Predictions of a model fitted to DFT for possibly hypothetical materials (not calculations)

When diffusion of interstitial Rh in Rh5ScMg4 [P4/mmm] (path: the easiest) is calculated with ML-r2SCAN on a learned potential's paths, the activation barrier for hopping is 0.26 eV.

When Ru vacancy hopping in MgRuSe4 [Pna21] (ion charge: 1, path: the easiest) is calculated with ML-r2SCAN+rVV10 on a learned potential's paths, the activation barrier for hopping is 2.47 eV.